This document contains no calculations or measurements, only machine-learned estimates of what each named method would give. Some random noise has been added.

The estimated HSE06 prediction for the binding energy (positive if they attract) (between neutral defects) of a Be–O defect pair (Be<sub>Ge</sub>–O<sub>i</sub>) in α-Ge is 1.6 eV.
The value we adopt for the estimated r2SCAN dopant segregation energy (positive if the dopant prefers the semiconductor interior to every interface site) of niobium at an interstitial site placed at the amorphous HfO2-on-Si(100) interface (remark: an idealized interface; a learned potential made the glass) is 0.0 eV.
Estimated HSE06 binding energy (positive if they attract) (between neutral defects) for the N_C-Mo_Si complex in zinc-blende silicon carbide: 2.1 eV.
Question: For the Ni_i–Bi_In complex in cubic In2O3, what is the binding energy of the complex for neutral pair from neutral constituents (energy released on pairing) in estimated HSE06? Answer: 1.17 eV.
Next is the Rh(111)/IrO2(110) interface after the addition of an amount of nitrogen equivalent to 0.40 ML (remark: not checked against measurements), where estimated r2SCAN puts the relaxed work of adhesion at 1.2 J/m^2.
Note that the estimated HSE06 binding energy (positive if they attract) (between neutral defects) for the aluminum-aluminum pair (Alᵢ–Alᵢ) in Si is 1.00 eV.
Turning to an interstitial zirconium atom at an interface site in the TiAl (L10)/Si(111) stack (remark: an idealized interface), the estimated r2SCAN segregation energy per atom (most stable interface position minus a position inside the semiconductor) amounts to about -2.4 eV.
For the E_b (neutral pair from neutral constituents, isolated defects minus complex) for the hydrogen interstitial complexed with a bismuth-on-strontium substitution (H_i–Bi_Sr) in tetragonal SrTiO3 (I4/mcm, tetragonal), the estimated HSE06 value is about 0.9 eV.
The estimated r²SCAN+rVV10 prediction for the film-substrate work of separation (including relaxation, with the impurity remaining on the surface where it is more stable) of the Sb(0001)/TiSi(210) interface with chromium at an areal density of 8.2 nm^-2 (remark: this method has passed no lab check, and failed one on pairs that react) is 2.2 J/m^2.
Applied to Be on Ge's site next to Sb on Si's site in zinc-blende SiGe (F-43m, an ordered alloy), estimated HSE06 gives the binding energy (positive if they attract) (between neutral defects) as 1.6 eV.
Evaluating the binding energy (neutral pair from neutral constituents, > 0 is attractive) for the Sr(Al)–S(O) complex in corundum (alumina) with estimated HSE06 gives 0.92 eV.
